Estimates, from a fitted model

Columns: ML-estimated band gap [eV]; ML-estimated average atomic volume [Å^3]; ML-estimated total thermal conductivity [W/(m K)]; ML-estimated bulk modulus [GPa]
Sn₀.₉₂B₀.₀₈O₂, 3.89 11.64 30.6 209
Sb₂Se₃Sn₂Te₂, 0.60 29.0 0.54 38.5
Dy₂LaO₅ScTe, 2.32 16.77 2.49 105
P₀.₈₅Sb₀.₁₅, 0.31 20.9 7.2 32.8
Ag₆LaN₉O₂₇, 3.38 13.17 0.76 26.5
Ca5ClFe3O9, 2.07 13.06 4.60 123
SnIrO3, 1.28 11.78 13.6 206
S₅Sb₂, 1.91 24.7 1.70 18.3